# Surrogate-model predictions for real and hypothetical materials

ML-r2SCAN meta-GGA run on GaAl4Sb5 (I-4), (100) surface, from the bulk band edges finished: ionisation energy = 5.0 eV
ML-HSE06 hybrid DFT run on Ba16 O1 Te15(100) surface (No. 229), from the bulk band edges finished: ionisation energy = 4.5 eV
ML-r2SCAN meta-GGA run on Cs2 K2 O8 S1 Se1(101) surface (No. 62), from the bulk band edges finished: ionisation energy = 5.5 eV
ML-HSE06 hybrid DFT run on C18H24N2O4Pd(021) surface (No. 2), from the bulk band edges finished: ionisation energy = 6.0 eV
ML-HSE06 hybrid DFT run on C8H10K2N2Zn(11-1) surface (No. 15), from the bulk band edges finished: ionisation energy = 6.2 eV
ML-HSE06 hybrid DFT run on In2 Mg5 S1 Se7(11-20) surface (No. 164), from the bulk band edges finished: ionisation energy = 5.9 eV
ML-r2SCAN+U run on cubic HfV2O7(100) surface (No. 205), from the bulk band edges finished: ionisation energy = 9.4 eV
ML-r2SCAN meta-GGA run on S3 Y2(010) surface (No. 12), from the bulk band edges finished: ionisation energy = 5.4 eV
ML-r2SCAN meta-GGA run on Cu1 Hf1 S4 Sc1(101) surface (No. 74), from the bulk band edges finished: ionisation energy = 4.3 eV
ML-HSE06 hybrid DFT run on Br1 Cu2 H3 O3(121) surface (No. 11), from the bulk band edges finished: ionisation energy = 6.9 eV
ML-HSE06 hybrid DFT run on RbVF4·2H2O(100) surface (No. 15), from the bulk band edges finished: ionisation energy = 5.6 eV
ML-r2SCAN meta-GGA run on F1 K3 O3 Si1(11-20) surface (No. 167), from the bulk band edges finished: ionisation energy = 3.5 eV
ML-HSE06 hybrid DFT run on Ag1 Ca1 Cl5 Rb2(010) surface (No. 36), from the bulk band edges finished: ionisation energy = 6.7 eV
ML-HSE06 hybrid DFT run on Al7 Ga1 Sb8(100) surface (No. 216), from the bulk band edges finished: ionisation energy = 5.1 eV
ML-HSE06 hybrid DFT run on Ga2 S3(110) surface (No. 141), from the bulk band edges finished: ionisation energy = 6.7 eV
ML-r2SCAN+rVV10 run on Cl3 Li1 Pb1(101) surface (No. 62), from the bulk band edges finished: ionisation energy = 7.3 eV